Rough figures, taken from calculations and perturbed at random.

Using approximate DFT-HSE06, we find that the donor ionization energy (0/+) for W on Hf's site next to interstitial H in HfZrO4 (Pc, an ordered alloy) is about 1.7 eV.
The approximate DFT-r2SCAN number for the E_seg at the most stable site of Tl solute in Pd at 400 K is -0.4 eV.
Note on P on S's site next to a vacancy of S in 2H-MoS2 (P63/mmc) (remark: P_S–v_S(-2) has its parts in two layers): E(2-/-) - E_VBM with approximate DFT-r2SCAN is about 1.06 eV.
The short answer is that the approximate DFT-r2SCAN energy of the highest saddle point for an impurity jump for vacancy-mediated arsenic diffusion on the germanium sublattice in diamond-cubic germanium (Fd-3m, charge state -2, unpaired electrons: 1) (remark: At the lowest form or the saddle a carrier is only weakly bound, and spreads over much of the supercell; The program warned of excitonic_instability at the lowest form or on the highest hop, so an electronic state may not be the lowest) is 0.55 eV.
We consider Sb_Si at the a-Ti₀.₅₀(Si,Ge)0.50/Si₀.₅Ge₀.₅ interface (layer 1, site 5, neighbors: 4 Ti + 2 Si, wide sample 4), for which the approximate r²SCAN (VASP, relaxed) electron injection barrier shift is about 0.05 eV.
Approximate DFT-r2SCAN puts the complex binding energy for C(O)′′ + Cuᵢ• -> (C(O)–Cuᵢ)′ (energy released on pairing) for a copper interstitial defect paired with a carbon dopant on an oxygen site in alpha-quartz silica at about 3.4 eV.
At the approximate DFT-r2SCAN level, the E(3+/4+) - E_VBM for a nitrogen dopant on an oxygen site paired with a nitrogen dopant on an oxygen site in hafnium oxide (Pca2₁) (remark: N_O–N_O(+4) may not be converged) is about 0.55 eV.
Approximate DFT-HSE06 puts the complex binding energy for neutral pair from neutral constituents (energy released on pairing) for Al on Ti's site next to Mg on Ti's site in anatase TiO2 (I41/amd) (remark: the host may rearrange around Al_Ti–Mg_Ti(0)) at about 2.1 eV.
Applied to Se solute in Ru at 550 K, approximate DFT-r2SCAN gives the E_seg at the most stable site as -1.2 eV.
In approximate DFT-HSE06, the energy of partitioning from GaAs into In₀.₂₅Ga₀.₇₅As associated with Mg substituting for Ga or In at the In₀.₂₅Ga₀.₇₅As/GaAs(001) interface (1.56×10¹⁴ per cm²) is about -0.20 eV.
Estimated metastable E(2-/-) - E_VBM for a hydrogen interstitial defect paired with a fluorine dopant on an oxygen site in ferroelectric orthorhombic hafnium oxide (approximate DFT-HSE06): about 4.78 eV.
For Sn_Ge or Sn_Si at the Ge/Si₀.₂₅Ge₀.₇₅(001) heterointerface (1.59×10¹⁴ per cm²) (remark: the alloy is an ordered stand-in), the dopant energy in bulk Ge relative to bulk Si₀.₂₅Ge₀.₇₅ at the approximate DFT-r2SCAN level of theory is 0.09 eV.
The value we adopt for the approximate r²SCAN+rVV10 with HSE06 band edges VBM of MoSi₂N₄ relative to HfSe₂ of the 2D heterostructure HfSe₂/MoSi₂N₄ (remark: this method failed a lab check: barrier for holes) is about -0.8 eV.
Approximate HSE06+SOC predicts the CBM of AlAs₀.₈₁₂₅P₀.₁₈₇₅ relative to GaP for the GaP–AlAsP (P content 18.75%) heterointerface on a (001) GaP substrate to be about -0.58 eV.
Question: For interstitial chromium diffusion in α-quartz silica (P3₂21, charge state 0, unpaired electrons: 4), what is the migration barrier ΔEm in all three dimensions (upper limit) in approximate DFT-r2SCAN? Answer: 1.2 eV.
The approximate DFT-r2SCAN data give the complex binding energy for N(O)••••• + Va(O)•• -> (N(O)–Va(O))••••••• (energy released on pairing) for a vacant oxygen site paired with a nitrogen dopant on an oxygen site in ordered Hf₀.₅Zr₀.₅O₂ (Pc, an ordered alloy) (remark: the host may rearrange around N_O–v_O(+7); N_O–v_O(+7) may not be converged; the host may rearrange around N_O(+5); N_O(+5) may not be converged; a level of N_O–v_O may be missing) as 0.11 eV.
With exchange and correlation described by approximate dielectric-dependent hybrid+SOC, the CBM of Ba₀.₅Ca₀.₅HfO₃ relative to PbHfO₃ for the PbHfO₃–Ba₀.₅Ca₀.₅HfO₃ heterointerface on a (001) PrScO₃ substrate (remark: this method failed a lab check: barrier for electrons) is 1.37 eV.
For a system consisting of C migration by the vacancy mechanism in TaN (P-6m2, WC-type, on N's site, paired with a vacancy of N), the approximate DFT-r2SCAN migration barrier ΔEm in all three dimensions (upper limit) is 7.4 eV.
